{"formula": "Mg₂P₄PbSi", "sg": "I-4", "xc": "ML-r2SCAN meta-GGA", "K_0 [GPa]": 66}